Machine-learning estimates, not calculations

When lithium on the aluminum site paired with arsenic on the aluminum site in alpha-alumina is calculated with ML-predicted HSE (remark: shallow levels aren't counted), the trap level Et − Ev (4-/2-) is 6.81 eV.
When lithium on the hafnium site paired with lanthanum on the hafnium site in o-hafnium oxide [Pca2_1, orthorhombic] is calculated with ML-HSE (remark: shallow levels aren't counted), the trap level Et − Ev (4-/2-) is 2.11 eV.
When chromium in an interstitial position paired with scandium on the aluminum site in AlN (aluminum nitride) is calculated with ML-predicted HSE (remark: shallow levels aren't counted), the trap level Et − Ev (0/+) is 3.68 eV.